NaIn2Ga [Pnma]; ML-r²SCAN+rVV10; shear modulus: 17.9 GPa